SbBe2AlS6 in C2/c / ML-r²SCAN / bulk modulus 75 GPa